Machine-learning estimates, not calculations

| compound | symmetry | case | method | remark | result |
|---|---|---|---|---|---|
| 3C-SiC | - | diffusion of interstitial P, charge state +1 | surrogate DFT-HSE06 | - | migration barrier 1.96 eV |
| ferroelectric orthorhombic HfO2 | - | K–Li defect pair (K_i–Li_i) | ML-predicted DFT-HSE06 | - | binding energy (positive if they attract) (K_i(+1) + Li_i(+1) → K_i–Li_i(+2)) -0.01 eV |
| baddeleyite (ZrO2) | - | Be–vacancy defect pair (Be_Zr–V_Zr) | estimated DFT-HSE06 | - | binding energy (positive if they attract) (between neutral defects) 1.47 eV |
| Si2N2O | Cmc21 | Cu on Si's site next to Sn on Si's site | ML-predicted DFT-HSE06 | - | binding energy (positive if they attract) (between neutral defects) 0.35 eV |
| Si | - | Ag–Co defect pair (Ag_Si–Co_i) | ML-DFT-HSE06 | shallow levels aren't counted | transition level above valence band (0/-1) 0.8 eV |
| diamond-cubic C | - | diffusion of interstitial Mo, charge state +2 | ML-DFT-HSE06 | - | migration barrier 3.42 eV |
| 2H-MoS2 | - | Be–Ni defect pair (Be_Mo–Ni_i) | ML-estimated DFT-HSE06 | - | binding energy (positive if they attract) (Be_Mo(-2) + Ni_i(+1) → Be_Mo–Ni_i(-1)) 1.56 eV |
| InP | F-43m | C migration by the interstitial mechanism, zinc-blende, charge -2 | ML-predicted DFT-r2SCAN | - | migration barrier 1.23 eV |